Output of a DFT surrogate for known or invented materials:

At the ML-HSE06+D3 level, TcI2Cl2 (P2/m) shows an E_form of -0.56 eV atom⁻¹. At the ML-r2SCAN with HSE06's shift level, amorphous Ga–Ge–Te (32 at.% Ga, 20 at.% Ge and 48 at.% Te) (remark: a learned potential made the glass; this method failed a lab check) shows an estimated Tauc-plot optical bandgap of 0.80 eV.